Estimated by a model fitted to DFT

According to ML-estimated HSE06, P at a site normally held by Si directly beside substitutional Ta on the C site in 3C-SiC (space group F-43m) has a fixed-charge binding energy (q = 0) of 0.26 eV. At the surrogate r2SCAN level, Ag migration by the vacancy mechanism in Al2O3 (space group R-3c) (corundum, on Al's site, paired with a vacancy of Al, charge -5) shows a migration energy of 2.33 eV. At the estimated HSE06 level, the Fe_Sr-P_Ti pair in tetragonal SrTiO3 (remark: shallow levels aren't counted) shows a +2/+1 level, VBM-referenced of 1.5 eV. At the ML-HSE06 level, Fe on Sn's site next to interstitial Ni in rutile SnO2 (space group P42/mnm) shows a complex binding energy, Fe_Sn(0) + Ni_i(+2) → Fe_Sn–Ni_i(+2) of 0.5 eV. According to surrogate HSE06, Ti on the Mo sublattice as a nearest neighbour of substitutional In on the Mo site in bulk 2H-MoS2 (remark: shallow levels aren't counted) has a transition level for -2/-3 relative to the VBM of 0.98 eV. At the ML-HSE06 level, the nearest-neighbour configuration of a single B atom replacing Hf and substitutional Y on the Hf site in baddeleyite-type HfO2 (remark: shallow levels aren't counted) shows a thermodynamic charge transition level (+1/0) from the valence band of 0.51 eV. According to estimated HSE06, Hf on W's site next to Se on S's site in 2H-WS2 (space group P63/mmc) (remark: shallow levels aren't counted) has a -1/-2 transition level relative to the CBM (downward) of 0.91 eV. According to ML-predicted HSE06, the first-neighbour pair formed by the Ba-on-Ga substitution and the W_Ga substitutional defect in β-Ga2O3 (remark: shallow levels aren't counted) has a thermodynamic +1/0 level above the valence band of 2.77 eV. At the ML-estimated HSE06 level, the La_Cd substitutional defect with Re on the Cd sublattice as its nearest neighbour in sphalerite-type CdTe shows a neutral-state association energy of 0.13 eV. According to ML-estimated HSE06, Ta occupying one Hf site and Ta on the Hf sublattice on neighbouring sites in Hf0.5Zr0.5O2 in hafnia's polar orthorhombic form, with Hf and Zr in alternate (001) planes has a charge-conserving binding energy for Ta_Hf(-3) + Ta_Hf(0) → Ta_Hf–Ta_Hf(-3) of 0.42 eV. At the surrogate HSE06 level, interstitial N adjacent to Si at a site normally held by In in CuAu-I ordered InGaAs2 (space group P-4m2) (an ordered alloy) shows a Fermi-level-dependent binding energy at the valence band's top of 0.34 eV. According to ML-HSE06, the Mg-on-Ga substitution with the Hf-on-Ga substitution as its nearest neighbour in wurtzite GaN (space group P63mc) has a binding energy (Fermi level at the valence band's top) of 0.41 eV. According to ML-HSE06, the nearest-neighbour configuration of O at an interstitial site and N on the F sublattice in fluorite CaF2 has a binding energy (Fermi level at the conduction band's bottom) of -1.16 eV. At the ML-estimated HSE06 level, a complex of Cd on the In sublattice and B substituting for In at nearest-neighbour separation in InGaZnO4 (space group P2/m) (an ordered alloy) shows a binding energy (positive if they attract) (B_In(0) + Cd_In(0) → B_In–Cd_In(0)) of 0.44 eV. According to ML-estimated HSE06, the O_i defect with a single S atom replacing C as its nearest neighbour in C (space group Fd-3m) (remark: shallow levels aren't counted) has a 0/-1 thermodynamic level (from VBM) of 4.59 eV. According to surrogate HSE06, Mg in place of one Zr atom paired with a Fe atom at an interstitial site in monoclinic ZrO2 has a binding energy of the pair in charge state +3 of 0.79 eV. According to ML-HSE06, the Ga_Si-Re_Si complex in α-quartz SiO2 has a binding energy in the neutral charge state of 4.08 eV. According to ML-HSE06, one Nb atom in place of a host Cu atom directly beside the Cl-on-O substitution in cuprite Cu2O has a fixed-charge binding energy for Cl_O(-1) + Nb_Cu(+1) → Cl_O–Nb_Cu(0) of 0.93 eV. According to ML-predicted HSE06, a silver atom occupying an aluminum site next to a Re_La substitution in rhombohedral LaAlO3 (remark: shallow levels aren't counted) has a +4/+3 thermodynamic level (from VBM) of 0.37 eV. At the ML-predicted HSE06 level, the Cd_Si–V_Si complex in the +2 charge state in Si (diamond-cubic) shows a migration barrier of 1.67 eV. At the ML-HSE06 level, Ga at a Si site next to a Ta atom occupying a Hf site in hafnon, HfSiO4 (remark: shallow levels aren't counted) shows a transition level for -1/-2 relative to the VBM of 6.17 eV. At the ML-predicted r2SCAN level, diffusing Mo interstitials carrying total charge +1 in wurtzite AlN shows an activation energy for migration of 1.96 eV. At the ML-HSE06 level, a Mg_Ge substitution beside substitutional Al on the Ge sublattice in rutile GeO2 (space group P42/mnm) shows an energy lowering upon pairing, Al_Ge(-1) + Mg_Ge(0) → Al_Ge–Mg_Ge(-1) of 0.38 eV. At the ML-predicted HSE06 level, Mg on the In sublattice with the Cr interstitial as its nearest neighbour in zinc-blende InP shows a binding energy with the Fermi level at mid-gap of 0.67 eV. At the ML-estimated HSE06 level, a complex of Zn at a Si site and the N vacancy in β-Si3N4 (space group P63/m) shows a binding energy of the pair in charge state -2 of 1.5 eV. At the ML-r2SCAN level, the W interstitial in the +6 charge state in zinc-blende GaP shows a rate-limiting migration barrier of 2.5 eV. According to ML-predicted HSE06, S interstitial carrying total charge 0 in hexagonal La2O3 has an activation energy for migration of 1.01 eV. According to ML-predicted HSE06, diffusing Sn interstitials carrying total charge 0 in zinc-blende ZnS has a migration barrier of 0.78 eV. At the ML-predicted HSE06 level, Zn occupying one Ge site paired with Zn occupying one Ge site at nearest-neighbour distance in diamond-cubic Ge (space group Fd-3m) (remark: shallow levels aren't counted) shows a -1/-2 level, VBM-referenced of 0.15 eV. At the estimated HSE06 level, one Ge atom in place of a host Y atom as a nearest neighbour of substitutional Be on the Y site in bixbyite Y2O3 shows an energy lowering upon pairing, Be_Y(-1) + Ge_Y(+1) → Be_Y–Ge_Y(0) of 0.82 eV. According to estimated r2SCAN, potassium hopping via vacancies in NiSi (space group Pnma) (orthorhombic, on Ni's site, paired with a vacancy of Ni) has a hopping barrier for long-range diffusion of 2.59 eV. At the estimated HSE06 level, a nearest-neighbor pair of Ga in place of one Mg atom and Cd on the Mg site in MgO (space group Fm-3m) shows a binding energy of the pair in charge state -1 of 0.16 eV.